At the ML-r²SCAN with HSE06's shift level, amorphous Lu46La40Si14 oxynitride with 64% N (remark: a learned potential made the glass; this method failed a lab check) shows a predicted Tauc gap of 2.93 eV.

At the ML-r²SCAN+U level, MnLaF₆ in C2/c, #15 shows a mean electron mass of 9.6 m_e.

At the ML-r²SCAN with hybrid band edges level, a-Zr₀.₇Al₀.₃O₁.₈₅ in contact with GaN (remark: a learned potential made the glass; this method failed a lab check) shows an electron barrier of 1.66 eV.

According to ML-r2SCAN, a neutral S vacancy defect in Y₂CaS₄ in Pnma, #62 (S-rich) has a defect formation energy of 4.61 eV.

According to an ML model of a dielectric-dependent hybrid+SOC, KTa₀.₇₅Sb₀.₂₅O₃/BaTiO₃ (substrate: SrZr₀.₅Ti₀.₅O₃(001)) (remark: this method failed a lab check) has a hole barrier from the first layer into the second of -0.58 eV.

At the ML-r²SCAN+rVV10 level, the TiSe₂/ML HfS₂ contact shows a unrelaxed work of separation of 0.26 J/m².

At the ML-r²SCAN+rVV10 with HSE06 band edges level, Al₃Sc(111)/polar orthorhombic hafnia-structured HfO₂(110) shows an electron barrier of 1.97 eV.

According to ML-HSE06 on a learned potential's paths, Vac_O migration in silica in P4₂/mnm, #136 (ion charge: -2, path: the easiest) has a migration barrier of 2.11 eV.